compound	symmetry	case	functional	remark	result
AgCsTe₃Ti	P2₁/m	Ag(Ti) center, Δμ at the growth limit of lowest defect ΔH_f	ML-r2SCAN with HSE06 band edges	further charges may be stable	formation energy (E_F = E_g/2) 0.80 eV
Ga₃N₃OZn	P1	Ag(Ga) center	an ML model of the study of a defect (r2SCAN, against HSE06's band edges)	further charges may be stable	ΔH_f of the defect at E_F = E_VBM + E_g/2 in its most favorable growth limit 5.52 eV
Al₃Ge₂O₁₄SbSr₃	P321	Tiᵢ center, Δμ at the growth limit of lowest defect ΔH_f	ML-r2SCAN with HSE06 band edges	further charges may be stable	formation energy (E_F = E_g/2) 3.05 eV
BaO₈P₂Sn	P3̄	V(Sn) center, Δμ at the growth limit of lowest defect ΔH_f	ML-r2SCAN with HSE06 band edges	further charges may be stable	formation energy (E_F = E_g/2) 5.58 eV
GeIn₇IrO₈	F4̄3m	N(O) center, Δμ at the growth limit of lowest defect ΔH_f	ML-r2SCAN with HSE06 band edges	further charges may be stable	formation energy (E_F = E_g/2) 1.88 eV
K₂SSnTe₂	Cmc2₁	K(Sn) center, Δμ at the growth limit of lowest defect ΔH_f	ML-r2SCAN+rVV10 with HSE06 band edges	further charges may be stable	formation energy (E_F = E_g/2) 1.99 eV
BaS₂Sn	C2/c	Sᵢ center, Δμ at the growth limit of lowest defect ΔH_f	ML-r2SCAN+rVV10 with HSE06 band edges	further charges may be stable	formation energy (E_F = E_g/2) 0.72 eV
N₁₃Se₂Sn₇Y₃	R3m	V(N) center, Δμ at the growth limit of lowest defect ΔH_f	ML-r2SCAN with HSE06 band edges	further charges may be stable	formation energy (E_F = E_g/2) 0.53 eV
MgS (magnesium sulfide)	R3m	Tb(Mg) center, Δμ at the growth limit of lowest defect ΔH_f	ML-r2SCAN with HSE06 band edges	further charges may be stable	formation energy (E_F = E_g/2) 0.09 eV
Rb4Ag2BiAs	P1	Se on As's site, in the growth that favours it most	ML-r2SCAN+rVV10 with HSE06 band edges	further charges may be stable	formation energy (E_F = E_g/2) 0.98 eV
LaTaO4	P21/c	interstitial H	an ML model of the study of a defect (r2SCAN, against HSE06's band edges)	further charges may be stable	ΔH_f of the defect at E_F = E_VBM + E_g/2 in its most favorable growth limit 0.13 eV
Ba₂LaO₆Ta	P2₁/c	K(Ba) center, Δμ at the growth limit of lowest defect ΔH_f	ML-r2SCAN with HSE06 band edges	further charges may be stable	formation energy (E_F = E_g/2) -0.46 eV
Bi₃O₇Ta	P1̄	Oᵢ center, Δμ at the growth limit of lowest defect ΔH_f	ML-r2SCAN with HSE06 band edges	further charges may be stable	formation energy (E_F = E_g/2) 0.48 eV
Mg₃TeO₆ (magnesium orthotellurate)	R3̄	Hᵢ center, Δμ at the growth limit of lowest defect ΔH_f	ML-r2SCAN with HSE06 band edges	further charges may be stable	formation energy (E_F = E_g/2) 0.56 eV
SiO₂ (silica)	I4̄2d	Au(O) center, Δμ at the growth limit of lowest defect ΔH_f	ML-r2SCAN with HSE06 band edges	further charges may be stable	formation energy (E_F = E_g/2) 3.46 eV
CsNa₃O₄Ti	P1̄	Mg(Na) center	an ML model of the study of a defect (r2SCAN, against HSE06's band edges, with one trapped carrier's self-interaction removed)	further charges may be stable	ΔH_f of the defect at E_F = E_VBM + E_g/2 in its most favorable growth limit -0.65 eV